Wherever a method is named below, the value is a machine-learned estimate of what it would give, not a calculation or measurement. Some random noise has been added.

Applied to As on O's site next to interstitial Hf in monoclinic HfO2 (P21/c), estimated HSE gives the pairing energy for neutral defects (isolated defects minus complex) as 3.94 eV.
With the estimated r2SCAN+rVV10 functional, the film-substrate work of separation (including relaxation, with the impurity remaining on the surface where it is more stable) for CuAu (101) on Nb2C (01-11) with 7.5 atoms of F per square nanometre trapped beneath the film (remark: this method has passed no lab check, and failed one on pairs that react) works out to 0.5 J m⁻².
For C(O)-Te(O) in ordered Hf0.5Zr0.5O2 (Pc, No. 7, alloy in an ordered configuration), the E_b (neutral defects, energy cost of separating the pair) expected from estimated HSE is about 1.9 eV.
We report the estimated r²SCAN relaxed separation work for the Fe (110)/MgSiN2 (100) boundary decorated with N impurities at 3.1e14 cm⁻² (remark: not checked against measurements) as 2.2 J m⁻².
For the binding energy (positive if they attract) (between neutral defects) for Ba on B's site next to Te on As's site in cubic BAs (F-43m), the estimated HSE value is 1.73 eV.
The segregation energy (dopant energy at the best interface site minus that inside the semiconductor) for the Bi/Si (111) heterointerface hosting Zn on a host lattice site (remark: an idealized interface), according to estimated r²SCAN, is -0.7 eV.
The estimated HSE value of the E_b (neutral defects, positive means attraction) for an In–Cu defect pair (In_Si–Cuᵢ) in zinc-blende Si₀.₅Ge₀.₅ (long-range-ordered alloy) is 1.03 eV.
As for the N_i defect located at the SiGe (110)/Ca5Ge3 boundary (remark: an idealized interface), the dopant segregation energy with estimated r²SCAN comes out at -2.4 eV.
Density functional theory with estimated HSE puts the binding energy of the complex (neutral pair from neutral constituents, positive if bound) for a Zr(i)-Si(Ga) pair in gallium antimonide (GaSb) at about 0.0 eV.
For a system consisting of Ag on Si's site next to interstitial Zn in zinc-blende SiGe (F-43m, an ordered alloy), the estimated HSE complex binding energy (isolated defects minus complex) for neutral defects is 2.04 eV.
Estimated r²SCAN puts the bulk-to-interface segregation energy for P occupying one Si site at the a-La0.8Si0.2O1.6/Si (100) interface (remark: an idealized interface; a learned potential made the glass) at -1.3 eV.
For the Au (111)/TiN (001) interface after the addition of F at a coverage of 0.50 ML (remark: this method has passed no lab check, and failed one on pairs that react), the estimated r2SCAN+rVV10 relaxed work of separation (impurity left on the energetically preferred surface) is 0.5 J m⁻².
Here the segregation energy per atom (most stable interface position minus a position inside the semiconductor) for one In atom in place of a host Si atom at the junction of Mg (hcp) and Si (100) (remark: an idealized interface) is given by estimated r²SCAN as -1.52 eV.
We report the estimated r²SCAN segregation energy (energy change on moving the dopant from inside the semiconductor to its most stable interface site) for interstitial Mn at the plane of contact between GdSi (FeB type) and Si (110) (remark: an idealized interface) as -1.6 eV.
